Surrogate-model predictions

At the estimated r2SCAN level, vacancy-mediated Ge_Nb (V_Nb partner) in Nb (Im-3m) (bcc) shows an activation energy for migration of 0.98 eV.
At the surrogate HSE06 level, F_i(-1) in zinc-blende CdTe shows a migration energy of 0.91 eV.
At the ML-estimated HSE06 level, Hf migration by the interstitial mechanism in InGaAs2 (P-4m2) (ordered zinc-blende, charge +4) shows an energy barrier for diffusion (excluding formation) of 1.79 eV.
According to ML-predicted r2SCAN, Te migration by the interstitial mechanism in ZrO2 (P21/c) (monoclinic, charge -2) has a diffusion barrier of 1.96 eV.